Estimates, from a fitted model

# ML-estimated energy gap [electron volts]; ML-estimated volume per atom V₀ [Å³]; ML-estimated bulk modulus [GPa]; ML-estimated linear thermal expansion coefficient [10⁻⁶ K⁻¹]
HfLi$_{2}$SeO$_{6}$, 4.28 10.5 120 13.1
P$_{2}$Se, 1.93 25 14 17.1
Rb$_{2}$PdBr$_{5.7}$I$_{0.3}$, 1.53 32 15 42.7
Fe$_{0.6}$Mo$_{0.4}$C$_{2}$S$_{2}$N$_{2}$, 2.84 19.3 18 14.7
Cr4Fe2Ag2Te9, 0.34 25 46 11.5
Sr2EuCl7, 3.51 27 35 20.7
Cd$_{3}$V$_{2}$CaH$_{2}$S$_{10}$, 1.86 21 35 11.4
Ba3Pr2(PS4)4 (Pbcn), 3.36 25 34 14.2
ordered K$_{1.5}$Na$_{1.5}$ScF$_{6}$, 8.96 15.2 39 24.0
K$_{7}$Cu$_{4}$S$_{12}$, 1.55 25 25 29.0
VCS, 0.83 12.6 90 10.6
CdHgBrO (Pmma), 2.49 22 40 19.3
BaSiAg$_{2}$S$_{4}$, 2.40 23 50 13.7
NiSc$_{2}$CaO$_{5}$, 2.79 11.3 160 11.2
Mn$_{1.99}$Cd$_{0.01}$As$_{2}$O$_{7}$, 3.74 12.7 100 7.2
BiOBr$_{0.97}$Cl$_{0.03}$, 2.77 21 43 22.2
LiAlS2, 4.84 19.7 50 9.0
Y$_{0.2}$Al$_{0.8}$N, 4.48 11.5 170 5.5
Na₀.₈₅Li₀.₁₅PrSe₂, 2.54 27 39 18.9
Mn$_{0.2}$Zn$_{0.8}$GeN$_{2}$, 2.83 11.9 170 3.9
Ga$_{0.05}$Bi$_{0.95}$ClO, 3.24 18.8 51 20.1
IrHf$_{2}$Ba$_{3}$O$_{9}$, 1.42 14.1 170 7.5
Na$_{1.2}$Y$_{0.14}$Ta$_{0.86}$Cl$_{6}$, 3.51 27 11 30.9
CuMn$_{3}$SiO$_{8}$, 1.92 11.3 110 7.1